Machine-learning estimates for materials that may not exist

Calculations on zirconium-tantalum-yttrium glass (55 at.% Zr, 27 at.% Ta and 18 at.% Y) with ML-DFT-r2SCAN (remark: a learned potential made the glass) yield an energy of formation of 0.22 eV per atom.

Calculations on a tellurium vacancy (V_Te) in Al4 C2 S1 Te1 in I-4 with ML-DD-RSH-CAM (remark: further charges may be stable) yield a transition level ε(+/0) measured from the VBM of 1.59 eV.

Calculations on Mn3 Ni1 Sb3(210) in Pnma with ML-DFT-r2SCAN yield a surface formation energy of 0.74 J/m2.

With ML-r2SCAN with HSE06 band edges, we obtain for TaC on 6H-SiC(000-1) (remark: this method failed a lab check) a Schottky barrier height for electrons of 0.08 eV.

Calculations on the Al0.8125In0.1875N/Ga0.3125Al0.6875N heterojunction grown on GaN(0001) with ML-HSE06 + SOC (remark: this method failed a lab check) yield a valence band lineup (In0.1875Al0.8125N measured from Al0.6875Ga0.3125N) of 0.08 eV.

Calculations on Re3V on a-Al2O3 with ML-DFT-r2SCAN (remark: a learned potential made the glass) yield a W_sep (unrelaxed) of 2.53 J/m2.

With ML-DFT-HSE06, we obtain for Ge1 H6 Hg1 in R-3 a clamped-ion dielectric permittivity ε(∞) of 4.11.

With ML-DFT-r2SCAN, we obtain for As4 Au10 Pt6 Rh35 in P-3m1 a predicted bandgap energy of 0.00 eV.